Estimated by a model fitted to DFT

According to ML-estimated HSE06, Li substituting for Hf and the Sr_Hf substitutional defect side by side in monoclinic HfO2 (remark: shallow levels aren't counted) has a transition level above valence band (-1/-3) of 1.66 eV.
According to ML-predicted HSE06, a nearest-neighbor pair of Zn at an Al site and P substituting for N in wurtzite AlN (remark: shallow levels aren't counted) has a thermodynamic +1/0 level above the valence band of 1.29 eV.
According to ML-HSE06, the Be_Al-Fe_Al complex in α-Al2O3 has a binding energy with the Fermi level at the valence band's top of -0.64 eV.
According to ML-HSE06, Au replacing a Si atom paired with a Cu atom at an interstitial site in silicon has a binding energy of the neutral pair of 1.22 eV.
At the ML-estimated HSE06 level, the 1NN complex of substitutional Zn on the In site with an empty In lattice site in bixbyite In2O3 (remark: shallow levels aren't counted) shows a ε(-1/-4) above the valence band maximum of 2.58 eV.
According to surrogate DFT-HSE06, a defect pair of vanadium at an interstitial site and a zirconium dopant on a boron site in c-boron nitride (remark: shallow levels aren't counted) has a transition level above valence band (+2/+1) of 3.15 eV.
According to ML-predicted HSE06, Cl on As's site next to a vacancy of Ga in zinc-blende GaAs (remark: shallow levels aren't counted) has a transition level below conduction band (+1/0) of 1.25 eV.
According to ML-HSE06, a nearest-neighbor pair of an extra, interstitial N atom and a Li_i interstitial in wurtzite GaN in P63mc (remark: shallow levels aren't counted) has a transition level for +2/+1 relative to the VBM of 1.11 eV.
At the ML-predicted HSE06 level, the Cl_C-N_i complex in 4H-SiC (remark: shallow levels aren't counted) shows a ε(-1/-2) measured down from the conduction band edge of 0.01 eV.
At the ML-predicted r2SCAN level, diffusing Nb interstitials, q = +1 in ZrO2 in P42/nmc (tetragonal) shows an activation energy for migration of 1.98 eV.
According to ML-predicted HSE06, a complex of substitutional Lu on the La sublattice and an O vacancy in hexagonal La2O3 has a reaction energy gain for Lu_La(0) + v_O(+1) → Lu_La–v_O(+1) of 0.13 eV.
According to ML-predicted HSE06, the C_Cu-Nb_Cu pair in Cu2O in Pn-3m (remark: shallow levels aren't counted) has a transition level below conduction band (+2/+1) of 1.64 eV.
According to ML-HSE06, the Mo_Ga substitutional defect in the first coordination shell of the Ca-on-Ga substitution in beta-Ga2O3 has a pair binding energy for a Fermi level at the conduction band's bottom of 0.06 eV.
At the surrogate HSE06 level, an interstitial Ge atom and an interstitial Cr atom on neighbouring sites in germanium shows a binding energy for E_F pinned at mid-gap of 1.06 eV.
At the ML-HSE06 level, the Ga_Hf-V_Hf complex in HfSiO4 in I41/amd (remark: shallow levels aren't counted) shows a transition level above valence band (+2/+1) of 0.29 eV.
At the ML-HSE06 level, Ga substituting for W and one Hf atom in place of a host W atom side by side in bulk 2H-WSe2 shows a binding energy (positive if they attract) (between neutral defects) of 0.66 eV.
According to surrogate r2SCAN, the Al_N–V_N complex in ZrN in Fm-3m (rock-salt) has an energy barrier for diffusion (excluding formation) of 4.06 eV.
At the surrogate HSE06 level, a nearest-neighbor pair of copper at a silicon site and substitutional aluminum on the silicon sublattice in α-quartz SiO2 shows a binding energy of the pair in charge state -1 of 0.85 eV.
At the estimated HSE06 level, the Mo_Zn-Si_O complex in wurtzite ZnO shows a binding energy of the neutral pair of 0.86 eV.
At the ML-predicted HSE06 level, the Zr_Hf-V_Zr pair in Hf0.5Zr0.5O2 in hafnia's polar orthorhombic form, with Hf and Zr in alternate (001) planes shows a Fermi-level-dependent binding energy at mid-gap of 0.19 eV.
According to ML-estimated HSE06, F substituting for O immediately neighbouring the Li interstitial in cubic Y2O3 in Ia-3 (remark: shallow levels aren't counted) has a position of the +2/0 level above the VBM of 4.62 eV.
At the ML-HSE06 level, a Li_i interstitial beside a Li_i interstitial in rutile SnO2 shows a binding energy with the Fermi level at mid-gap of -0.16 eV.
At the ML-predicted HSE06 level, Cu substituting for B with a vacant As site as its nearest neighbour in c-BAs shows an energy lowering upon pairing, Cu_B(0) + v_As(+1) → Cu_B–v_As(+1) of 2.39 eV.
At the ML-estimated HSE06 level, the +2 state of Sb atom at an interstitial site in zinc-blende ZnSe shows a long-range migration barrier of 0.86 eV.
At the surrogate HSE06 level, the nearest-neighbour pair of La occupying one Ti site and the Zr_Ti substitutional defect in anatase TiO2 in I41/amd shows a binding energy of the complex formed via La_Ti(-1) + Zr_Ti(0) → La_Ti–Zr_Ti(-1) of -0.08 eV.